Estimated by a model fitted to DFT

surrogate HSE06 hybrid DFT gives N on Si's site next to Ti on Si's site in 4H-SiC (P63mc) (remark: shallow levels aren't counted) a (-/0) charge transition level below the CBM of 0.79 eV.

ML-estimated HSE06 hybrid DFT gives migration of the Na interstitial in rock-salt magnesia (q=+1) a migration barrier of 1.1 eV.

surrogate HSE06 hybrid DFT predicts that Ge on Al's site next to Nb on Al's site in α-Al2O3 (R-3c) has a binding energy E_b (neutral pair from neutral constituents, isolated defects minus complex) of 0.98 eV.

ML-HSE06 hybrid DFT gives Be on Zr's site next to Ti on Zr's site in monoclinic ZrO2 (P21/c) a binding energy E_b ((Be_Zr-Ti_Zr)^{2+} from Be_Zr^{+} + Ti_Zr^{+}, isolated defects minus complex) of 0.35 eV.